Estimates, from a fitted model

# ML-estimated characteristic Debye temperature [K]
CdLuNi₄ = 314
ZnPdMg₀.₇₅Si₀.₂₅ = 303
CaBe13 = 1061
Pr₀.₉₄La₀.₀₆ = 149
Co₂Fe₃Si₃ = 562
Ge₂HfNi₂ = 308
W₃.₉Al₁.₁Si₃ = 424
Nb₀.₄₉Zr₀.₅₁ = 192
ZnNi₃N₀.₉₆Li₀.₀₄ = 336
CCo₆Ni₆ = 425
Ba₃O₆SnZn = 326
LaNi2NGe = 360
KRu₄Sb₁₂ = 255
LuV6Pb6 = 277
CeSbS = 257
NbGa₄Co₀.₇₅Mo₀.₂₅ = 323